Rough figures, taken from calculations and perturbed at random.

With exchange and correlation described by approximate hybrid DFT (HSE06), the interfacial segregation energy (Si bulk reference) for Sb in place of Ge or Si at the interface of Ge on Si(001) (1.69×10¹⁴ per cm²) is about 0.02 eV.
Within approximate DFT (r2SCAN), the interfacial segregation energy (Si bulk reference) for B in place of Ge or Si at the interface of Ge on Si(001) (1.69×10¹⁴ per cm²) comes to about -0.3 eV.
For C in place of Ge or Si at the interface of Si0.5Ge0.5 on Ge(001) (1.55×10¹⁴ per cm²) (remark: the alloy is an ordered stand-in), the approximate DFT (r2SCAN) interfacial segregation energy (Ge bulk reference) is -0.2 eV.
Property: interfacial segregation energy (Ge bulk reference); system: F in an interfacial interstitial site of the Ge-on-Si(111) heterostructure (1.95 × 10¹⁴ atoms per square centimeter) (remark: another sort of site lies lower); approximate hybrid DFT (HSE06) value: -0.01 eV.
Result for P in place of Ge or Si at the interface of Si0.5Ge0.5 on Si(110) (1.19×10¹⁴ per cm²) (remark: the alloy is an ordered stand-in), approximate DFT (r2SCAN) level, interfacial segregation energy (Si bulk reference): 0.00 eV.
The entry for Sc in place of Al, Ga or In at the interface of In0.5Al0.5P on In0.5Ga0.5P(001) (0.78×10¹⁴ per cm²) records the approximate DFT (r2SCAN) segregation energy E_seg from the In0.5Al0.5P interior as -0.05 eV.
For substitutional Sb on the As site at the Al0.25Ga0.75As/GaAs(001) interface (1.56 × 10¹⁴ atoms per square centimeter), the segregation energy E_seg from the Al0.25Ga0.75As interior at the approximate DFT (r2SCAN) level of theory is 0.01 eV.
If you need the interfacial segregation energy (Ge bulk reference) for Cl in an interfacial interstitial site of the Ge-on-Si(110) heterostructure (1.59 × 10¹⁴ atoms per square centimeter) (remark: another sort of site lies lower), approximate hybrid DFT (HSE06) gives about 0.0 eV.
